{"compound": "P212121 As2O5(101) on P21/m V2O5(001)", "method": "ML-r2SCAN+rVV10 with HSE06 band edges", "barrier height for holes going from As2O5 to V2O5 [eV]": 0.97}
{"compound": "RbCl(100) [Fm-3m]/YTaO4(11-1) [P2/c] interface", "method": "ML-r2SCAN+rVV10 with HSE06 band edges", "barrier height for holes going from RbCl to YTaO4 [eV]": -0.09}